crystal; symmetry; case; theory; surface energy σ [J/m²]
ScCu3V4O12 (110) surface; Im-3, No. 204; -; ML-DFT-r2SCAN; 1.0
LiY2Mg2AlB12 (010) surface; Pmc21, No. 26; -; ML-DFT-r2SCAN; 2.0
half-Heusler TiRhBi (211) surface; -; -; ML-r2SCAN+rVV10; 1.7
CoRh5S8; F-43m; (100) surface; ML-DFT-r2SCAN; 0.8
TeCuZnSnSe4 (114) surface; I-4, No. 82; -; ML-r2SCAN+rVV10; 0.4
In7SiCAs7S32; P1; (010) surface; ML-r2SCAN+rVV10; 0.4
Co5Ge3; P-62m; (10-10) surface; ML-DFT-r2SCAN; 1.5
Ba3Hf2TiO9 (011) surface; Pmn21, No. 31; -; ML-DFT-r2SCAN; 1.2
aluminium telluride (Al2Te3); R32, No. 155; (0001) surface; ML-r2SCAN+rVV10; 0.2
CaAg2Zn (010) surface; Cmcm, No. 63; -; ML-DFT-r2SCAN; 0.8
Hf4Ta2Nb2C5S4 (21-31) surface; P-62m, No. 189; -; ML-r2SCAN+rVV10; 2.2
Mg2PdO4 (110) surface; Fd-3m, No. 227; -; ML-DFT-r2SCAN; 1.7
CaPdPb2 (131) surface; Cmcm, No. 63; -; ML-DFT-r2SCAN; 0.6
LaYCuAg (110) surface; F-43m, No. 216; -; ML-DFT-r2SCAN; 0.9
Dy3TiAg4; R-3m; (21-34) surface; ML-DFT-r2SCAN; 1.2
barium aluminum niobate (Ba2AlNbO6); P63mc, No. 186; (11-20) surface; ML-DFT-r2SCAN; 1.1
Zr3ThO8 (100) surface; P21, No. 4; -; ML-r2SCAN+rVV10; 1.5
Zn3SbAl; R-3m; (01-15) surface; ML-DFT-r2SCAN; 0.5
WO2; R3m; (11-20) surface; ML-DFT-r2SCAN; 2.9
Ra3CaSn2O6 (21-33) surface; P-3m1, No. 164; -; ML-r2SCAN+rVV10; 0.8
Na2Y5B8 (01-12) surface; R-3m, No. 166; -; ML-DFT-r2SCAN; 1.1
Ba2HfO4; P4122; (001) surface; ML-r2SCAN+rVV10; 0.9
Gd2VZnAs2O2 (112) surface; P-4m2, No. 115; -; ML-DFT-r2SCAN; 1.0
Fe2PdP2 (110) surface; P4/nmm, No. 129; -; ML-DFT-r2SCAN; 1.1
Mg8B15AlSi8As32; I-4; (102) surface; ML-DFT-r2SCAN; 0.9
La3Pd2 (001) surface; C2/m, No. 12; -; ML-DFT-r2SCAN; 0.7
SrAg2C2O6 (0001) surface; P-3, No. 147; -; ML-DFT-r2SCAN; 0.3
PaVC2; P4bm; (110) surface; ML-DFT-r2SCAN; 1.6
HfTa2Si6 (011) surface; C222, No. 21; -; ML-DFT-r2SCAN; 2.0
Ba4Bi3; I-43d; (100) surface; ML-r2SCAN+rVV10; 0.5
VPt; P4/mmm; (001) surface; ML-DFT-r2SCAN; 2.7
Ba2PtIrN2 (001) surface; Pmmm, No. 47; -; ML-DFT-r2SCAN; 0.9